Predictions of a model fitted to DFT for known or invented materials

## YRh5–CdS(000-1) interface
ML-r2SCAN with HSE06 band edges results
remark: this method failed a lab check
electron Schottky barrier: 0.2 eV

## WNi4–β-Ga2O3(100) interface
ML-r2SCAN with HSE06 band edges results
remark: this method failed a lab check
electron Schottky barrier: 0.5 eV

## ZrRu on InP(110)
ML-r2SCAN with HSE06 band edges results
remark: this method failed a lab check
electron Schottky barrier: 0.3 eV

## VPt3–ZnO(10-10) interface
ML-r2SCAN with HSE06 band edges results
remark: this method failed a lab check
electron Schottky barrier: -0.1 eV

## V3Ir–diamond(110) interface
ML-r2SCAN with HSE06 band edges results
remark: this method failed a lab check
electron Schottky barrier: 4.2 eV

## ZrCu5 on SiGe(110)
ML-r2SCAN with HSE06 band edges results
remark: this method failed a lab check
electron Schottky barrier: 0.5 eV

## YZn–3C-SiC(001) interface
ML-r2SCAN with HSE06 band edges results
remark: this method failed a lab check
electron Schottky barrier: 0.4 eV

## Ta2Se–BAs(001) interface
ML-r2SCAN with HSE06 band edges results
remark: this method failed a lab check
electron Schottky barrier: 1.3 eV

## PtGa2–H-terminated diamond(111) interface
ML-r2SCAN with HSE06 band edges results
remark: this method failed a lab check
electron Schottky barrier: 4.8 eV

## Ag3In–6H-SiC(000-1) interface
ML-r2SCAN with HSE06 band edges results
remark: this method failed a lab check
electron Schottky barrier: 2.5 eV

## YZn–AlGaN2(10-10) interface
ML-r2SCAN with HSE06 band edges results
remark: this method failed a lab check
electron Schottky barrier: 1.8 eV

## LaH2–c-BN(110) interface
ML-r2SCAN with HSE06 band edges results
remark: this method failed a lab check
electron Schottky barrier: 2.2 eV

## HfGa3 on AlGaSb2(110)
ML-r2SCAN with HSE06 band edges results
remark: this method failed a lab check
electron Schottky barrier: 0.5 eV

## TiNi3 on GaN(000-1)
ML-r2SCAN with HSE06 band edges results
remark: this method failed a lab check
electron Schottky barrier: 1.0 eV

## ScH2–ZnO(0001) interface
ML-r2SCAN with HSE06 band edges results
remark: this method failed a lab check
electron Schottky barrier: -0.4 eV

## ScPd–α-Ga2O3(11-20) interface
ML-r2SCAN with HSE06 band edges results
remark: this method failed a lab check
electron Schottky barrier: 0.3 eV